Estimated by a model fitted to DFT

[estimated r2SCAN+rVV10] F-43m AlAs(110) on R-3m RbDyO2(10-11): work of interfacial separation = 1.11 J/m2
[estimated r2SCAN+rVV10] Fm-3m Au(111) on P63/mmc MnTe(10-10) (remark: this method failed a lab check: work of separation): work of interfacial separation = 0.93 J/m2
[estimated r2SCAN+rVV10] trigonal Sb2Te(0001)/rhombohedral RbNdSe2(0001) stack (remark: this method failed a lab check: work of separation): work of interfacial separation = 0.29 J/m2
[estimated r2SCAN+rVV10] trigonal Mg4Ta2O9(0001)/cubic C(111) stack: work of interfacial separation = 0.12 J/m2
[estimated r2SCAN+rVV10] Pm-3m FeNi3(111) on Pm-3m HoRh(111): work of interfacial separation = 3.54 J/m2
[estimated r2SCAN+rVV10] hexagonal Hf(0001)/tetragonal NbRu(110) stack: work of interfacial separation = 4.68 J/m2
[estimated r2SCAN+rVV10] tetragonal NbAs(001)/hexagonal Ti2AlC(0001) stack: work of interfacial separation = 4.25 J/m2
[estimated r2SCAN+rVV10] orthorhombic Nb5B6(010)/cubic CaF2(110) stack (remark: this method failed a lab check: work of separation): work of interfacial separation = 0.96 J/m2
[estimated r2SCAN+rVV10] Sr(111) on Si-terminated FeSi-type CoSi(111) (remark: this method has passed no lab check, and failed one on pairs that react): work of separation (WoS) = 2.49 J/m2
[estimated r2SCAN+rVV10] orthorhombic Pd3Te2(010)/cubic YbHg(100) stack: work of interfacial separation = 2.66 J/m2
[estimated r2SCAN+rVV10] cubic LaZn(111)/hexagonal GaN(10-10) stack (remark: this method failed a lab check: work of separation): work of interfacial separation = 2.18 J/m2
[estimated r2SCAN+rVV10] F-43m InSb(110) on R-3c LaAlO3(11-20): work of interfacial separation = 0.65 J/m2
[estimated r2SCAN+rVV10] rhombohedral Ni3C(01-12)/cubic Au(111) stack: work of interfacial separation = 3.3 J/m2
[estimated r2SCAN+rVV10] Fm-3m HfB12(111) on Pnma BaCO3(100) (remark: this method failed a lab check: work of separation): work of interfacial separation = 0.97 J/m2
[estimated r2SCAN+rVV10] F-43m AlP(100) on F-43m BeS(100): work of interfacial separation = 1.48 J/m2
[estimated r2SCAN+rVV10] P63/mmc Cd(0001) on P4/mbm Hf3Si2(111): work of interfacial separation = 2.14 J/m2
[estimated r2SCAN+rVV10] hexagonal Tm(0001)/tetragonal V8N(100) stack: work of interfacial separation = 3.76 J/m2
[estimated r2SCAN+rVV10] cubic Al(111)/orthorhombic ZrO2(210) stack (remark: this method failed a lab check: work of separation): work of interfacial separation = 1.29 J/m2
[estimated r2SCAN+rVV10] tetragonal CuAlS2(110)/cubic HfPdSn(100) stack: work of interfacial separation = 1.35 J/m2
[estimated r2SCAN+rVV10] cubic Ti2C(100)/orthorhombic PtGeSe(100) stack (remark: this method failed a lab check: work of separation): work of interfacial separation = 2.74 J/m2
[estimated r2SCAN+rVV10] hexagonal NiAs(10-11)/tetragonal Bi2O2Te(101) stack (remark: this method failed a lab check: work of separation): work of interfacial separation = 1.01 J/m2
[estimated r2SCAN+rVV10] Fd-3m YNi2(111) on Cmcm Hf3AlN(010): work of interfacial separation = 3.71 J/m2
[estimated r2SCAN+rVV10] hexagonal CrSb(10-10)/monoclinic LuTaO4(010) stack (remark: this method failed a lab check: work of separation): work of interfacial separation = 0.23 J/m2
[estimated r2SCAN+rVV10] P63/mcm Nb5N6(0001) on Pmmn TaNi3(010): work of interfacial separation = 3.38 J/m2